Machine-learning estimates, not calculations

| formula | method | remark | work of interfacial separation [J m-2] |
|---|---|---|---|
| film of Co2Al9(101) (P21/c) on 6H SiC(0001)B | ML-r²SCAN+rVV10 | this method failed a lab check: work of separation | 3.73 |